Estimates, from a fitted model

ML-estimated band gap [electron volts]:
SrSb₄Se₇ | 0.9
Al3Pb10Br3O13 | 3.2
BaBe₁.₆Zn₀.₄Sb₂ | 0.54
CsCaAlF₆ [P3̄1c] | 10.9
Pb₂.₉₇Ca₀.₀₃Br₂O₂ | 2.9
Fe₂SnS₄ | 0.78
Cu₂InGaS₃.₈₅Se₀.₁₅ | 1.8
Y₂CdS₃.₆₈O₀.₃₂ | 2.7
F12K3.8Mg3Na0.2Sr | 10.6
In₈Te₇S₈ | 1.3
Cu₂Cd₀.₉₄Zn₀.₀₆SnS₄ | 1.4
SmNb₅O₁₄ | 3.5
K₃AgSn₃Se₇.₈₄S₀.₁₆ | 1.8
KLa₃Nb₂Se₁₂ | 1.2
Gd₃.₆Sc₀.₄S₆ | 2.2
TiGeO₃.₄Se₀.₆ | 2.0
Cd₄Sb₂Cl₃ | 1.9
LiNi₂GaSe₄ | 0.9
ZnW₀.₄₇Mo₀.₅₃O₄ | 3.5
Cs₃Nb₂Ag₃Se₈ | 2.0
Sr4.8Ba0.2Nb4O15 | 4.0
Ce3Fe0.025Pd0.075Ga1.6S7 | 2.1
ZrH₁₀Br₄O₅ [C2/c] | 4.5
Mg₀.₀₂V₂Zn₀.₉₈O₆ | 2.1